Neural-network predictions for possibly hypothetical materials (not simulated directly):

We ran ML-DFT-r2SCAN on orthorhombic Ac2GeO5(1 0 0) surface [Cmc21, No. 36] (from the bulk band edges) and found that its ionization energy is 5.08 eV.

When the (101) surface of CdSiTe3 [I-42d] (from the bulk band edges) is calculated with ML-r²SCAN+rVV10, the ionization energy is 5.42 eV.

When monoclinic SeS7(2 0 -3) surface [C2/c, No. 15] (from the bulk band edges) is calculated with ML-r²SCAN+rVV10, the ionization energy is 5.78 eV.

We ran ML-DFT-HSE06 on orthorhombic Sr3Sn2O7(1 1 1) surface [Cmcm, No. 63] (from the bulk band edges) and found that its ionization energy is 5.54 eV.